Machine-learning estimates for real and hypothetical materials (not first-principles results):

When tetragonal In2GeTe (I-42d) is calculated with ML-r2SCAN+rVV10, the electron effective mass along the c axis is 0.049 m_0.
When orthorhombic Nd2US5 (Pnma) is calculated with ML-r²SCAN, the electron effective mass along the c axis is 1.21 m_0.